Formula & Theory & n-type Schottky barrier height [eV] \\
\hline
Ni(111)/orthorhombic perovskite-structured LaInO3(100) stack & ML-r²SCAN+rVV10 with HSE06 band edges & 1.56 \\
RuAl(110) on ZnAl2O4(001) (spinel structure) & ML-r²SCAN+rVV10 with HSE06 band edges & 2.51 \\
Zr(0001)/fluorite-structured PbF2(110) stack & ML-r²SCAN+rVV10 with HSE06 band edges & 2.03 \\
Tl(0001)/rock salt-structured KCl(001) stack & ML-r²SCAN+rVV10 with HSE06 band edges & 2.54 \\